Machine-learning estimates, not calculations

Calculations on P63/mmc Ti3AlC2(0001) on top of I-42m Cu2ZnSiTe4(103) with surrogate r²SCAN+rVV10 (remark: this method failed a lab check: work of separation) yield a work of separation of 2.92 J/m².